Neural-network predictions for known or invented materials (not calculations).

## Ca8Ge15OsO40 (space group Pm)
ML-r2SCAN results
r2SCAN gap without SOC: 0.91 eV

## LaMn2Sn2 (space group I4/mmm)
ML-r2SCAN results
remark: probably metallic, and in good metals electrons carry most of the heat
κ_min: 0.576 W/m-K